Estimates, from a fitted model

For each compound: ML-estimated formation enthalpy [eV/atom]; ML-estimated Debye temperature [K]; ML-estimated bulk modulus [GPa]
Na8Eu4MgC4F2 -0.66 280 36.8
Mn2BeH10 0.00 520 42.1
RbNa4Cd2Br9 -1.59 150 15.9
Ti2Cu5 -0.10 360 137
InPd3 -0.48 270 157
Co12P5 -0.47 460 201
Sr5Ti2O9(O2) -3.16 470 124
Na2Sb2Te2PtSe3 -0.54 160 31.4
PTe 0.02 190 25.8
V0.6Cu0.4F3 -2.65 290 15.6
HfGa1.78Zn1.22 -0.44 340 108
Cs2Se -1.32 110 13.8
Mn2In3 -0.06 230 62
IH2 -0.03 120 6.2
Zr3Sb2 -0.86 260 105
K2H2SeO5 -1.42 270 23.0